amorphous Mo80Hf20 oxide / ML-r2SCAN (remark: a learned potential made the glass) / static dielectric constant: 12.5
amorphous BaO-Ta₂O₅-WO₃ (molar ratio 68.4:26.6:5.1) / ML-r2SCAN (remark: a learned potential made the glass) / static dielectric constant: 13.5
amorphous Nb₂O₅-Al₂O₃ (molar ratio 72:28) / ML-r2SCAN (remark: a learned potential made the glass) / static dielectric constant: 17.1
amorphous Sn51In29Sb20 oxide / ML-r2SCAN (remark: a learned potential made the glass) / static dielectric constant: 15.0
amorphous ZnO-WO₃-SiO₂ (molar ratio 69:16:15) / ML-r2SCAN (remark: a learned potential made the glass) / static dielectric constant: 11.4
amorphous Hf37Ga27Sb26In10 oxide / ML-r2SCAN (remark: a learned potential made the glass) / static dielectric constant: 15.1
amorphous S₅₁Te₂₉Nb₂₀ / ML-r2SCAN (remark: a learned potential made the glass) / static dielectric constant: 19.3
amorphous SiO₂-TiO₂-La₂O₃ (molar ratio 59:31.7:9.3) / ML-r2SCAN (remark: a learned potential made the glass) / static dielectric constant: 10.9
amorphous Se₃₅Si₃₀Sb₂₃Ge₁₂ / ML-r2SCAN (remark: a learned potential made the glass) / static dielectric constant: 14.8
amorphous SnO₂-In₂O₃-Ga₂O₃-ZnO (molar ratio 73.9:13.3:7.9:4.8) / ML-r2SCAN (remark: a learned potential made the glass) / static dielectric constant: 14.7
amorphous Si61Al25Co14 oxynitride with 58% N / ML-r2SCAN (remark: a learned potential made the glass) / static dielectric constant: 8.6
amorphous Si₀.₉₁W₀.₀₉O₀.₉₈N₀.₇₄ / ML-r2SCAN (remark: a learned potential made the glass) / static dielectric constant: 6.59